About these data: all values are estimated by a machine-learned model of the named method and are neither calculated nor measured. Some random noise has been added.

Within surrogate r²SCAN, the relaxed work of separation (cost per unit area of detaching the film, with the impurity on the more favourable face) for Cu(111) on HfSiO4(101) (zircon structure) with an amount of S equivalent to 1/4 ML where the two meet (remark: not checked against measurements) comes to 0.4 J/m2.
Using surrogate r²SCAN+rVV10, we find that the relaxed work of separation for an interface holding a sheet density of 8.9e14 Cl atoms per cm² between Zn(0001) and Ti-terminated Ti2AlC(0001) (211 MAX structure) (remark: this method has passed no lab check, and failed one on pairs that react) is 0.3 J/m2.
With surrogate r²SCAN+rVV10, the relaxed adhesion energy (work per area to split the interface, minimized over which surface keeps the impurity) for the W(110)/Ga2O3(100) (β-gallia structure) junction incorporating 7.1 Mn atoms per square nanometre (remark: this method failed a lab check: a work of adhesion's change between two substrates) is about 2.05 J/m2.
Method: surrogate r²SCAN; property: relaxed adhesion energy (work per area to split the interface, minimized over which surface keeps the impurity); structure: Au(001) on TaB(101) (CrB structure) with Mn at an areal density of 6.4 nm^-2 where the two meet (remark: not checked against measurements); value: about 3.1 J/m2.
For reference, the surrogate r²SCAN+rVV10 interfacial work of separation (both surfaces relaxed, impurity retained by the one that binds it more strongly) for the Sb(0001)/AlN(11-20) (wurtzite structure) junction incorporating Cl impurities at 7.5e14 cm⁻² (remark: this method failed its lab check) is about 0.7 J/m2.
Within surrogate r²SCAN+rVV10, the relaxed work of adhesion for the Ru(0001)/Nb2O5(111) (B-type pentoxide structure) boundary decorated with P at an areal density of 4.0 nm^-2 (remark: this method failed a lab check: a work of adhesion's change between two substrates) comes to 0.4 J/m2.
Note that the surrogate r²SCAN+rVV10 relaxed separation work (lower of the values for leaving the impurity on the film or on the substrate) for an overlayer of CoAl(110) on MgO(001) (rock salt structure) with 1.3e15 atoms/cm² of Mn at the buried interface (remark: this method failed a lab check: a work of adhesion's change between two substrates) is about 1.7 J/m2.
If surrogate r²SCAN is used for an overlayer of Au(001) on NiGe(011) (MnP structure) with Si at 0.57 monolayer coverage at the buried interface (remark: not checked against measurements), the resulting work of adhesion (energy per area to part the interface into relaxed surfaces, leaving the impurity where the energy is lower) is 1.8 J/m2.
Note on the Zr(0001)/Ti-terminated TiB2(0001) (aluminium diboride structure) junction incorporating 1.4e15 atoms/cm² of Ti (remark: not checked against measurements): relaxed separation energy per unit area with surrogate r²SCAN is 3.8 J/m2.
The entry for TiO2-terminated SrTiO3(001) (cubic perovskite structure) coated with In(101), with 4.0e14 N atoms per square centimetre at the boundary (remark: not checked against measurements) records the surrogate r²SCAN relaxed adhesion energy (work per area to split the interface, minimized over which surface keeps the impurity) as 0.9 J/m2.
The work of adhesion (energy per area to part the interface into relaxed surfaces, leaving the impurity where the energy is lower) that surrogate r²SCAN assigns to Pd(001) in contact with Pd-terminated PdCoO2(0001) (delafossite structure) across an interface containing N at a coverage of 0.73 ML (remark: not checked against measurements) is 2.2 J/m2.
For the Cu(111)-on-La2SiO5(100) (X1 oxyorthosilicate structure) interface carrying B at 4.8 atoms per nm² (remark: this method failed a lab check: a work of adhesion's change between two substrates), the surrogate r²SCAN+rVV10 work of separation (relaxed separated slabs minus the joined interface, per unit area, with the impurity on its preferred side) is about 1.2 J/m2.
Q: What is the surrogate r²SCAN+rVV10 work of separation (relaxed separated slabs minus the joined interface, per unit area, with the impurity on its preferred side) for the Ni(001)/Pd-terminated PdCoO2(0001) (delafossite structure) junction incorporating 0.75 ML of H (remark: this method has passed no lab check, and failed one on pairs that react)? A: 4.0 J/m2.
As for Cr(110) on N-terminated Ti3AlN(001) (antiperovskite structure) with H at 7.9 atoms per nm² trapped beneath the film (remark: not checked against measurements), the relaxed separation work (lower of the values for leaving the impurity on the film or on the substrate) with surrogate r²SCAN comes out at 2.9 J/m2.
Surrogate r²SCAN | Ru(0001)/O-terminated PdCoO2(0001) (delafossite structure) with 1.3e15 atoms/cm² of H between film and substrate (remark: not checked against measurements) | relaxed adhesion energy (work per area to split the interface, minimized over which surface keeps the impurity) | 1.0 J/m2
Based on surrogate r²SCAN, the work of separation (relaxed separated slabs minus the joined interface, per unit area, with the impurity on its preferred side) for the interface between Cu(111) and SrO-terminated SrTiO3(001) (cubic perovskite structure) containing 1.1e15 C atoms per square centimetre (remark: not checked against measurements) is estimated at about 0.85 J/m2.
